Ga₁₀Fe₂Ge₃Pb₃Se₂₆ is known to have a room-temperature ML-estimated E_g of 1.47 eV.
Yes — the room-temperature ML-estimated enthalpy of formation from the elements of Nd₂Eu is -0.12 eV/atom.